Throughout this document, values are a machine-learned model's estimates of what the named functional would produce, not calculations or measurements. Some random noise has been added.

As for a complex of In occupying one Ge site and one As atom in place of a host Si atom at nearest-neighbour separation in SiGe, ordered as zinc blende (the real alloy is random), the binding energy (neutral pair relative to its separate neutral parts, positive if bound) with estimated HSE06 comes out at about 1.91 eV.
The pair binding strength (energy by which the neutral pair lies below its separate neutral constituents) for the first-neighbour pair formed by the Hf vacancy and the Mo-on-Hf substitution in HfO2 (P21/c), according to estimated HSE06, is 3.0 eV.
We consider substitutional Ga at the plane of contact between AuCu and SiGe(110) (remark: an idealized interface), for which the estimated r2SCAN interface segregation energy (lowest-energy interface site minus semiconductor bulk site) is -0.6 eV.
Question: For interstitial Ta at the plane of contact between ErBi and Si(111) (remark: an idealized interface), what is the interface segregation energy (referenced to the dopant inside the semiconductor, negative if the best interface site attracts it) in estimated r2SCAN? Answer: -2.32 eV.
For the Mo(110)-on-TiN(110) (rock salt structure) interface carrying 7.3 B atoms per square nanometre (remark: this method has passed no lab check, and failed one on pairs that react), we find the estimated r2SCAN+rVV10 separation energy per unit area (after relaxation, impurity kept on the side that minimizes the energy) to be 3.7 J/m².
In the case of a complex of one vacancy and three S and one As on adjoining lattice sites in germanium, the cluster binding energy (isolated neutral vacancy and dopants minus the neutral cluster) from estimated HSE06 is about 8.13 eV.
In the case of the first-neighbour pair formed by C at a site normally held by La and the N interstitial in LaAlO3 (R-3c), the pair binding strength (energy by which the neutral pair lies below its separate neutral constituents) from estimated HSE06 is 6.7 eV.
Within the estimated r2SCAN approximation, the relaxed work of adhesion for the interface between Cr(110) and scheelite-type PbWO4(101) containing F impurities at 5.6e14 cm⁻² (remark: not checked against measurements) takes the value 0.4 J/m².
For reference, the estimated r2SCAN relaxed work of separation (cost per unit area of detaching the film, with the impurity on the more favourable face) for NiAl(110) on N-ended TaN(11-21) (ε-TaN structure) with Al at a dose of 8.6e14 cm^-2 between them (remark: not checked against measurements) is about 2.2 J/m2.
Within estimated HSE06, the neutral binding energy (referenced to the two isolated neutral defects, positive if pairing is favoured) for the 1NN complex of Mg at a site normally held by Si with a substitutional Y atom in silicon comes to 2.3 eV.
When a single vanadium interstitial at the plane of contact between Cr3Ga and Si(111) (remark: an idealized interface) is treated with estimated r2SCAN, the interface segregation energy (referenced to the dopant inside the semiconductor, negative if the best interface site attracts it) is -2.14 eV.
For La on Ge(110) with substitutional As at the interface (remark: an idealized interface), we find the estimated r2SCAN segregation energy per atom (most stable interface position minus a position inside the semiconductor) to be -1.2 eV.
The table lists the estimated HSE06 interstitial-to-cluster binding energy for an extra Na atom between lattice sites bound to the C4V complex in germanium (remark: all defects neutral) as 3.7 eV.
For interstitial Co paired with P at a site normally held by Si at nearest-neighbour distance in SiGe, estimated HSE06 gives the neutral-state binding energy as 0.6 eV.
Turning to substitutional Cl on the O site in the first coordination shell of C occupying one O site in ZrSiO4, the estimated HSE06 binding energy (energy released when two neutral defects form a neutral pair) amounts to about 3.5 eV.
